formula & symmetry & system & method & remark & (+1/0) CTL above the VBM [eV] \\
\hline
SrSn$_2$O$_5$ & Cmce & Sb$_\text{Sn}$ & ML-HSE06 & further charges may be stable & 3.40 \\
La2ZnPtO6 & P21/c & Nb on Zn's site & ML-r2SCAN with HSE06 band edges & further charges may be stable & 2.39 \\
BeZn3Se2S2 & I-42m & interstitial Zn & ML-HSE06 & further charges may be stable & 2.38 \\
CaMg$_2$As$_2$ & P-3m1 & Te$_\text{As}$ & ML-HSE06 & further charges may be stable & 1.93 \\
Cu$_2$CdSnSe$_2$S$_2$ & Fmm2 & Cr$_\text{Cu}$ & ML-HSE06 & further charges may be stable & 0.69 \\
La$_2$ScAlO$_6$ & P2$_1$/c & Vac$_\text{O}$ & ML-HSE06 & further charges may be stable & 4.10 \\
In4As3P & P-43m & S on P's site & ML-HSE06 & further charges may be stable & 0.67 \\
ScSbO$_4$ & Pnc2 & Vac$_\text{O}$ & ML-HSE06 & further charges may be stable & 2.47 \\